Values estimated by a neural network for materials that may not exist

ML-r2SCAN+rVV10 run on amorphous B59Si13N23H5 at 2.726 g/cm³ (remark: a learned potential made the glass) finished: formation energy = -0.23 eV/atom
ML-HSE06 with spin–orbit coupling run on In0.1875Al0.8125N/In0.0625Al0.6875Ga0.25N on GaN(0001) (remark: this method failed a lab check) finished: electron barrier from the first layer into the second = 0.30 eV
ML-r2SCAN run on triclinic La₁₅InSi₂₄O₇₂ (space group P1, no. 1) finished: energy of formation = -3.31 eV per atom
ML-r2SCAN+rVV10 with HSE06 band edges run on Ta(110) on TeO2(100) (paratellurite structure) finished: electron barrier = 1.76 eV
ML-r2SCAN+rVV10 run on rhombohedral ZnTiO₃(0001) grown on rhombohedral RbYS₂(101̄4) (remark: this method failed a lab check) finished: work of separation = 1.08 J/m²
ML-r2SCAN run on rhombohedral Sr₂BN₂Cl (space group R3̄m, no. 166) (remark: without LO-TO splitting) finished: top optical phonon = 1809 cm⁻¹
ML-r2SCAN run on (101) tetragonal NdYFe₃B₆ surface (space group I4/mmm, no. 139) finished: work function = 3.34 eV
ML-r2SCAN+rVV10 run on cubic ErSb(100) grown on monoclinic ZrO₂(110) (remark: this method failed a lab check) finished: work of separation = 1.01 J/m²